Rough figures, taken from calculations and perturbed at random.

The pairing energy (Ge(C)⁰ + H(i)⁻ ⇌ (Ge(C)-H(i))⁻, energy released on pairing) that approximate r2SCAN meta-GGA assigns to a H–Ge defect pair (H(i)–Ge(C)) in diamond (carbon) is -0.4 eV.
Within the approximate HSE06 hybrid DFT approximation, the energy of partitioning from In0.5Ga0.5As into In0.5Al0.5As for Cd substituting for Al, Ga or In at the In0.5Al0.5As/In0.5Ga0.5As(001) interface (sheet concentration of 1.44×10¹⁴ atoms/cm²) takes the value about 0.14 eV.
For the 2D heterostructure gallium germanium telluride/PtSeS (remark: this method failed a lab check: barrier for holes), we find the approximate r2SCAN+rVV10 with HSE06 band edges ΔEv (PtSeS relative to GaGeTe) to be -1.24 eV.
At the approximate r2SCAN with HSE06 band edges level, the electron barrier height for the Nb3Pb/6H-SiC (0001) interface (remark: this method failed its lab check) is 0.72 eV.
Going by approximate HSE06 + SOC, the ΔΦBn for B_Si at the a-Ti0.50Si0.50/Si contact (plane 3, site 3, 4 Si neighbours, sample 6) should be about 0.4 eV.
Next is the WSi-terminated pentatungsten trisilicide (110) (W5Si3 structure)/Al3Sc (111) interface, where approximate r2SCAN+rVV10 puts the work of interfacial separation per unit area at about 3.87 J/m².
